Estimated by a model fitted to DFT

- monoclinic hafnium oxide, nearest-neighbor Coᵢ–Re_Hf pair: ML-predicted HSE06 binding energy E_b (energy released on pairing) for Re_Hf⁰ + Coᵢ⁺¹ -> (Re_Hf-Coᵢ)⁺¹ 0.45 eV